Approximate values from a learned model for real and hypothetical materials.

We ran ML-r2SCAN+rVV10 on amorphous Si84C11H5 at 2.336 g/cm³ (remark: a learned potential made the glass) and found that its E<sub>form</sub> is 0.27 eV atom⁻¹.

We ran ML-r2SCAN+rVV10 on amorphous Si65B23Al12 oxynitride with 42% N (remark: a learned potential made the glass) and found that its E<sub>form</sub> is -2.03 eV atom⁻¹.

When amorphous Zn72Zr28 oxide is calculated with ML-r2SCAN+rVV10 (remark: a learned potential made the glass), the E<sub>form</sub> is -2.30 eV atom⁻¹.

When non-crystalline Al<sub>0.83</sub>Ca<sub>0.1</sub>B<sub>0.07</sub>O<sub>1.3</sub>N<sub>0.1</sub> is calculated with ML-r2SCAN+rVV10 (remark: a learned potential made the glass), the E<sub>form</sub> is -3.05 eV atom⁻¹.

We ran ML-r2SCAN+rVV10 on non-crystalline Ge<sub>36</sub>S<sub>24</sub>Te<sub>23</sub>Se<sub>17</sub> (remark: a learned potential made the glass) and found that its E<sub>form</sub> is -0.13 eV atom⁻¹.

When amorphous Si85Ti10Zr5 oxide is calculated with ML-r2SCAN+rVV10 (remark: a learned potential made the glass), the E<sub>form</sub> is -3.03 eV atom⁻¹.

When non-crystalline Hf<sub>0.89</sub>Pb<sub>0.11</sub>O<sub>0.76</sub>N<sub>0.76</sub> is calculated with ML-r2SCAN+rVV10 (remark: a learned potential made the glass), the E<sub>form</sub> is -2.54 eV atom⁻¹.

We ran ML-r2SCAN+rVV10 on non-crystalline Si<sub>0.84</sub>Ba<sub>0.16</sub>O<sub>1.29</sub>N<sub>0.36</sub> (remark: a learned potential made the glass) and found that its E<sub>form</sub> is -2.58 eV atom⁻¹.